Machine-learning estimates, not calculations

θ-Al2O3 [C2/m], In on Al's site next to Zn on Al's site by ML-estimated HSE06 (remark: shallow levels aren't counted) => ε(+1/0) − E_v 0.42 eV
wurtzite aluminum nitride, In–Zr defect pair (In_{Al}–Zr_{Al}) by surrogate HSE06 (remark: shallow levels aren't counted) => ε(+1/0) − E_v 4.49 eV
2H-tungsten disulfide, Ca–Sc defect pair (Ca_{W}–Sc_{W}) by surrogate HSE06 (remark: shallow levels aren't counted) => ε(−1/−2) − E_v 0.76 eV
zinc-blende SiGe [F-43m], vanadium (V, which isn't a vacancy) on Si's site next to interstitial C, an ordered alloy by ML-predicted HSE06 (remark: shallow levels aren't counted) => ε(+1/0) − E_v 0.11 eV
4H-SiC [P63mc], N on C's site next to Sb on Si's site by surrogate HSE06 (remark: shallow levels aren't counted) => ε(+2/+1) − E_v 2.16 eV
cubic diamond (carbon), Mg–Se defect pair (Mg_{C}–Se_{C}) by estimated HSE06 (remark: shallow levels aren't counted) => ε(0/−1) − E_v 4.76 eV
α-quartz SiO2 [P3221], N on O's site next to interstitial Cr by ML-estimated HSE06 (remark: shallow levels aren't counted) => ε(0/−1) − E_v 6.32 eV
molybdenite (molybdenum disulfide) [No. 194], Mg–Ta defect pair (Mg_{Mo}–Ta_{Mo}) by ML-predicted HSE06 (remark: shallow levels aren't counted) => ε(−1/−2) − E_v 0.77 eV
wurtzite gallium nitride [No. 186], Sr–F defect pair (Sr_{Ga}–F_{i}) by estimated HSE06 (remark: shallow levels aren't counted) => ε(+2/+1) − E_v 0 eV
monoclinic zirconia, Be–Be defect pair (Be_{Zr}–Be_{i}) by surrogate HSE06 (remark: shallow levels aren't counted) => ε(0/−2) − E_v 4.86 eV
wurtzite zinc oxide, Nb–Si defect pair (Nb_{Zn}–Si_{O}) by ML-estimated HSE06 (remark: shallow levels aren't counted) => ε(+3/+2) − E_v 1.54 eV
zinc telluride [No. 216], Hf–H defect pair (Hf_{Zn}–H_{i}) by estimated HSE06 (remark: shallow levels aren't counted) => ε(+1/−1) − E_v 1.86 eV
beta-silicon nitride, Te–Cr defect pair (Te_{N}–Cr_{i}) by surrogate HSE06 (remark: shallow levels aren't counted) => ε(+1/0) − E_v 4.11 eV
rutile TiO2 [P42/mnm], As on O's site next to Re on Ti's site by surrogate HSE06 (remark: shallow levels aren't counted) => ε(+2/+1) − E_v 2.17 eV
cubic calcium fluoride, Br–P defect pair (Br_{F}–P_{Ca}) by ML-estimated HSE06 (remark: shallow levels aren't counted) => ε(−3/−4) − E_v 9.34 eV
silicon-I, defect pair of substitutional Se and interstitial vanadium by ML-estimated HSE06 (remark: shallow levels aren't counted) => ε(+2/+1) − E_v 0.12 eV
hexagonal boron nitride, B–Ni defect pair (B_{i}–Ni_{i}) by ML-estimated HSE06 (remark: shallow levels aren't counted) => ε(0/−1) − E_v 3.92 eV
HfO2 [Pca21], Ca on Hf's site next to Y on Hf's site by estimated HSE06 (remark: shallow levels aren't counted) => ε(0/−1) − E_v 0.89 eV
bixbyite scandium oxide, Se–Sc defect pair (Se_{O}–Sc_{i}) by surrogate HSE06 (remark: shallow levels aren't counted) => ε(+3/+2) − E_v 4.18 eV
cubic gallium arsenide, C–Y defect pair (C_{Ga}–Y_{Ga}) by ML-HSE06 (remark: shallow levels aren't counted) => ε(+1/0) − E_v 1.22 eV
beta-gallium oxide, Mg–Se defect pair (Mg_{Ga}–Se_{O}) by estimated HSE06 (remark: shallow levels aren't counted) => ε(+3/+1) − E_v 1.23 eV
2H-WSe2 [P63/mmc], B on W's site next to N on Se's site by estimated HSE06 (remark: shallow levels aren't counted) => ε(0/−1) − E_v 0.32 eV
InGaZnO4 [P2/m], Br on O's site next to a vacancy of Ga, an ordered alloy by ML-HSE06 (remark: shallow levels aren't counted) => ε(+1/0) − E_v 1.4 eV
diamond-cubic germanium, Sn–Cr defect pair (Sn_{Ge}–Cr_{i}) by ML-predicted HSE06 (remark: shallow levels aren't counted) => ε(+2/+1) − E_v 0.09 eV
zircon (ZrSiO4), Sc–vacancy defect pair (Sc_{Si}–V_{Zr}) by ML-HSE06 (remark: shallow levels aren't counted) => ε(−2/−3) − E_v 2.05 eV
gallium antimonide-I, Sc–Cl defect pair (Sc_{Ga}–Cl_{i}) by ML-predicted HSE06 (remark: shallow levels aren't counted) => ε(+1/−1) − E_v 0.37 eV
hexagonal germanium dioxide, Y–F defect pair (Y_{Ge}–F_{i}) by estimated HSE06 (remark: shallow levels aren't counted) => ε(+1/0) − E_v 1.03 eV
cubic cadmium telluride, S–C defect pair (S_{Te}–C_{i}) by estimated HSE06 (remark: shallow levels aren't counted) => ε(+2/0) − E_v 0.48 eV